Estimated by a model fitted to DFT

ML-predicted r2SCAN+rVV10 run on hexagonal AuSn(10-10) deposited on CrB-type TaB(010) finished: ideal work of separation = 3.25 J/m^2
ML-predicted r2SCAN+rVV10 run on bcc Li(100) deposited on cubic V3Sb(100) finished: ideal work of separation = 1.82 J/m^2
ML-predicted r2SCAN+rVV10 run on monoclinic Ni3Sn4(001) deposited on cubic HoTl(110) finished: ideal work of separation = 2.17 J/m^2
ML-predicted r2SCAN+rVV10 run on hexagonal NiSb(10-10) deposited on cubic ScSb(100) finished: ideal work of separation = 0.67 J/m^2
ML-predicted r2SCAN+rVV10 run on orthorhombic LaYO3(100) deposited on spinel Mg2GeO4(110) finished: ideal work of separation = 2.77 J/m^2
ML-predicted r2SCAN+rVV10 run on bcc K(111) deposited on rhombohedral KPrO2(0001) (remark: this method failed a lab check: work of separation) finished: ideal work of separation = 0.29 J/m^2
ML-predicted r2SCAN+rVV10 run on trigonal IrGe4(10-11) deposited on rhombohedral HgIn(11-20) finished: ideal work of separation = 1.35 J/m^2
ML-predicted r2SCAN+rVV10 run on P63/mmc TaS2(0001) on P63/mmc V2GaC(0001) finished: ideal work of separation = 3.24 J/m^2
ML-predicted r2SCAN+rVV10 run on tetragonal CuAu(110) deposited on cubic LaSb(100) finished: ideal work of separation = 1.66 J/m^2
ML-predicted r2SCAN+rVV10 run on Fd-3m YPt2(111) on P6/mmm NbB2(0001) finished: ideal work of separation = 5.06 J/m^2
ML-predicted r2SCAN+rVV10 run on cubic PtSn2(110) deposited on tetragonal CuInS2(110) (remark: this method failed a lab check: work of separation) finished: ideal work of separation = 0.73 J/m^2
ML-predicted r2SCAN+rVV10 run on bcc Li(100) deposited on cubic ZrRh3(100) finished: ideal work of separation = 2.94 J/m^2
ML-predicted r2SCAN+rVV10 run on Mo-terminated SrMoO3(001)/Y(0001) interface (remark: this method has passed no lab check, and failed one on pairs that react) finished: ideal work of separation = 2.85 J/m^2
ML-predicted r2SCAN+rVV10 run on hexagonal TiB2(10-12) deposited on hexagonal ZrB2(10-11) finished: ideal work of separation = 3.43 J/m^2
ML-predicted r2SCAN+rVV10 run on orthorhombic Pd3S(001) deposited on β′-TaRu(111) finished: ideal work of separation = 4.28 J/m^2
ML-predicted r2SCAN+rVV10 run on I4/mmm ZrH2(112) on P63/mmc BaNiO3(11-20) (remark: this method failed a lab check: work of separation) finished: ideal work of separation = 2.65 J/m^2